# Approximate values from a learned model for materials that may not exist (not first-principles results)

With ML-DFT (r2SCAN), we obtain for tetragonal Au$_2$Sn$_2$Bi in No. 127 an energy of formation of 0.0 eV per atom.

Calculations on monoclinic BaAcH$_9$Ir$_2$ in No. 8 with ML-r2SCAN+D4 yield an energy of formation of -0.6 eV per atom.